# Properties predicted by machine learning for real and hypothetical materials (not calculations)

Formula & Symmetry & Case & Method & Remark & Result \\
\hline
Ca3Y4In2N6 & P213 & In migration by the interstitial mechanism, charge: 2, path: the easiest & ML-r²SCAN on a learned potential's paths & - & migration barrier 0.49 eV \\
Mg₃Se₂S₄O₂₁ & Cm & - & ML-HSE06 & - & predicted band gap 5.54 eV \\
ZnₓCd₁₋ₓSe (x = 0.6875)–Zn₀.₂₅Mg₀.₇₅S₀.₃₇₅Se₀.₆₂₅ heterointerface, (001) orientation, at the in-plane lattice constant of GaAs & - & - & ML-HSE06 + spin-orbit coupling & this method failed a lab check & hole barrier from the first layer into the second 0.86 eV \\
Ti₅Si₃ on top of F-terminated diamond (110) & - & - & ML-r²SCAN with HSE06 band edges & this method failed a lab check & electron barrier 0.95 eV \\